According to ML-r2SCAN+rVV10, Ba16Ca4IrPt (Pmma) has a formation enthalpy of -0.12 eV per atom.
According to ML-DFT-r2SCAN, amorphous Si56Sc28La16 oxynitride with 25% N (remark: a learned potential made the glass) has a form. energy of -2.77 eV per atom.
According to ML-DFT-HSE06, HfO56Re14Ta2 (Fddd) has an estimated VBM–CBM gap of 3.92 eV.
According to ML-DFT-r2SCAN, ThTaN3 (R3c) has a shear elastic modulus of 82 GPa.
At the ML-DFT-r2SCAN level, Bi2Si4Ta3 (I4/mmm) shows an estimated VBM–CBM gap of 0.00 eV.
At the ML-DFT-r2SCAN level, a pair of Pd_Al and Al_Pd antisite defects in Al17La6Pd2Y2 (Cccm) (charge: 0) shows a formation energy of a close antisite pair of 0.35 eV.
According to ML-r2SCAN+rVV10 with HSE06 band edges, GeAsSe(001) on rhombohedral Al2O3(01-12) has a valence-band edge of the film above that of the substrate of 1.62 eV.
According to ML-r2SCAN, quasi-harmonic to first order, As2MnPa (P4/nmm) has a r²SCAN orientation-averaged coefficient of linear thermal expansion at room temperature of 12.3 ppm/°C.
At the ML-DFT-HSE06 level, a C-for-N substitution (C_N) in Ca2CuLiN2 (P4_2/mnm) (remark: further charges may be stable) shows an acceptor ionization energy (0/-) of 1.12 eV.
According to an ML model of a dielectric-dependent hybrid + spin-orbit coupling, the interface of K0.5Na0.5TaO3 with Ca0.5Pb0.5SnO3 (substrate: LaAl0.25Sc0.75O3(001)) (remark: this method failed a lab check) has a conduction-band edge of the second layer above that of the first layer of 0.31 eV.
At the ML-r2SCAN+rVV10 level, ordered ZnSe0.8S0.2 (R3m) shows a formation enthalpy of -0.86 eV per atom.
According to ML-DFT-r2SCAN, a-Si0.65B0.35O1.443N0.255 (remark: a learned potential made the glass) has a static dielectric constant of 4.06.
At the ML-DFT-r2SCAN level, the GdGe2Ru2 (103) surface (I4/mmm) shows an adsorption energy of CO calculated with the r²SCAN functional of -2.29 eV.
At the ML-DFT-r2SCAN level, amorphous Ni75P9Co16 (remark: a learned potential made the glass) shows an energy of formation from the elements of -0.01 eV per atom.
At the ML-RPBE level, the (100) surface of SnSi (F-43m) shows a RPBE adsorption energy of CO of -0.51 eV.
According to ML-DFT-r2SCAN, Sr3(VO4)2 (R-3m) has an average linear thermal expansion coefficient at room temperature of 14.8 ppm/°C.
At the ML-r2SCAN+rVV10 level, the ordered ZrI1.5Br1.5 (10-10) surface (P-62m) shows a surface energy per unit area of 0.12 J/m2.
At the ML-r2SCAN+rVV10 level, the LuO3Y (121) surface (Pnma) shows a VBM depth below vacuum of 5.95 eV.
At the ML-r2SCAN with HSE06 band edges level, a Pd5B2/Ge(100) Schottky contact (remark: this method failed a lab check) shows an n-type Schottky barrier of 0.62 eV.
At the ML-DFT-r2SCAN level, ZrFe14Ir (Cmmm) shows a formation enthalpy of -0.06 eV per atom.
According to ML-r2SCAN+rVV10 with HSE06 band edges, Rb2Se3(110) on InF3(11-20) has a valence-band edge of the film above that of the substrate of 5.27 eV.
According to ML-r2SCAN+rVV10 with HSE06 band edges, Zn on Cd's site in Mg2Cd3TeS4 (I-4m2) (in the growth that favours it most) (remark: further charges may be stable) has a formation energy with the Fermi level at midgap of 0.04 eV.
At the ML-r2SCAN+U+rVV10 level, Br2Cd (P-3m1) (remark: without LO-TO splitting) shows a highest-frequency Γ mode without LO–TO splitting of 174 1/cm.
According to ML-r2SCAN with hybrid band edges, an InGaAs2 channel with an a-Hf0.9Be0.1O1.9 dielectric (remark: a learned potential made the glass; this method failed a lab check) has a conduction-band edge of the insulator above that of the semiconductor of 2.94 eV.